Machine-learning estimates, not calculations

Crystal  Symmetry  Case  Functional  Remark  Result
monoclinic hafnium oxide  -  P–K defect pair (P_O–K_Hf)  estimated HSE06 hybrid DFT  -  pair binding energy for EF at the CBM (positive = bound) -0.46 eV
monoclinic zirconia (ZrO₂)  P2₁/c  migration of the Al interstitial, monoclinic, q=-1  ML-estimated r2SCAN meta-GGA  -  migration barrier 2.14 eV
zinc-blende indium phosphide  F4̄3m  Ti–As defect pair (Ti_In–As_In)  estimated HSE06 hybrid DFT  shallow levels aren't counted  (0/+1) donor level above the valence band 1.06 eV
anatase TiO2  I41/amd  S on O's site next to W on Ti's site  ML-HSE06 hybrid DFT  -  pair binding energy for EF at midgap (positive = bound) -0.63 eV